Learned estimates of DFT results for possibly hypothetical materials (not first-principles results)

When the (010) surface of BeZn2Ge3As2P4 [Fdd2] is calculated with ML-r²SCAN, the ionization potential is 5.38 eV.

When the (100) surface of SmV2InSi2Se10 [C2] is calculated with ML-r²SCAN (remark: 4f levels left out), the ionization potential is 5.58 eV.

When the (100) BiCuNa<sub>2</sub> surface [Cmcm, orthorhombic] is calculated with ML-r²SCAN, the ionization potential is 2.48 eV.

When the (116) Al<sub>2</sub>GeTe surface [I-42d, tetragonal] is calculated with ML-r²SCAN, the ionization potential is 5.02 eV.

When the (11-2) surface of Zr2SnO6 [P21/c] is calculated with ML-r²SCAN, the ionization potential is 7.00 eV.

We ran ML-r²SCAN+rVV10 on the (101) BaBr<sub>4</sub>Hg surface [P4/mmm, tetragonal] and found that its ionization potential is 6.92 eV.

When the (10-2) Er<sub>2</sub>O<sub>5</sub>Zr surface [P2<sub>1</sub>/c, monoclinic] is calculated with ML-r²SCAN (remark: 4f levels left out), the ionization potential is 6.37 eV.

When the (001) Ge<sub>2</sub>O<sub>6</sub>Ti surface [P-1, triclinic] is calculated with ML-r²SCAN, the ionization potential is 8.54 eV.

We ran ML-r²SCAN on the (110) AlBiO<sub>3</sub> surface [C2/c, monoclinic] and found that its ionization potential is 5.88 eV.

We ran ML-r²SCAN+rVV10 on the (001) surface of Sr2BeSb2 [Pnma] and found that its ionization potential is 3.26 eV.

When the (010) As<sub>6</sub>BaHgSi surface [P222, orthorhombic] is calculated with ML-r²SCAN, the ionization potential is 4.63 eV.

We ran ML-r²SCAN on the (001) surface of Ba2ErO3At [P4/nmm] (remark: 4f levels left out) and found that its ionization potential is 6.26 eV.